Surrogate-model predictions

4H-SiC, Co_i migration, q=0; surrogate r²SCAN; migration barrier: 1.55 eV